Property summary for SnSe3: ML-estimated formation enthalpy, -0.35 eV atom⁻¹. Panel (b): Cs12ErFe7O18, room-temperature ML-estimated static dielectric constant ε(0) 11.